crystalline Cr3Hf on top of amorphous ZrO2 was studied in ML-r²SCAN (remark: a learned potential made the glass), where its unrelaxed work of separation equals 4.21 J/m².